Machine-learning estimates, not calculations

## baddeleyite-type HfO2, Cu_i–Mo_Hf pair
ML-hybrid DFT (HSE06) results
binding energy for neutral pair from neutral constituents (energy released on pairing): 1.21 eV